P6_3mc PbI2 (0001) [4H polytype] on Fm-3m HfO2 (111), lattice match 2 by ML-r²SCAN+rVV10 -> interface dipole Δ -0.17 eV
YCo2B2C [I4/mmm] by ML-r2SCAN -> spectral reflectance R(λ) at 450 nm 53.3 %
Hf6Mg3Mn3As2 [P3m1] by ML-r2SCAN -> ħω_p,min 0.82 eV
YMo2Ga4 [I4/mmm] by ML-r2SCAN -> Im ε_inter at ħω = 1.5 eV 21.4
Sr2GaGeN [P2_1/m] by ML-r2SCAN -> mean phonon frequency 186 1/cm
TlNdSe2 [R-3m] by ML-r²SCAN+rVV10 shifted to the HSE06 gap -> energy at which direct absorption first reaches 1 per micrometre 2.77 eV
NbCo4Zn8 [I4/mmm] by ML-r2SCAN -> bulk modulus B 135 GPa
Pt2SnSi [Pmn2_1] by ML-r2SCAN -> density of states at the Fermi energy 0.237 per eV per atom
Mn2GaCu4NiO8 [P-1] by ML-r²SCAN+U -> electron density-of-states effective mass 1.67 mₑ
NH4C2HO4 [P2_1/c] by ML-HSE06 -> birefringence Δn 0.121
CaCuZnF6 [P-31c] by ML-r2SCAN -> saturation magnetic polarisation J_s 0.123 T
Sc4SbO4(AsO4)3 [P-4m2] by ML-r2SCAN -> energy of cohesion 5.51 eV atom⁻¹